Rough figures, taken from calculations and perturbed at random

[approximate HSE06] alpha-Al2O3 [R-3c], nearest-neighbor pair of Zr in place of one Al atom and a Ti atom occupying an Al site: -1/-2 transition level relative to the CBM (downward) = 0.31 eV